# Output of a DFT surrogate for known or invented materials

When BeCd2ZnSe4 (space group I-42m) is calculated with ML-r²SCAN+rVV10, the G-modulus is 23.7 GPa.

When Sn2Ge (space group P2/c) is calculated with ML-r²SCAN, the G-modulus is 30.4 GPa.

We ran ML-r²SCAN on Co3NbSe4 (space group R3m) and found that its G-modulus is 20.3 GPa.

We ran ML-r²SCAN on W3CGa (space group Cmcm) and found that its G-modulus is 116 GPa.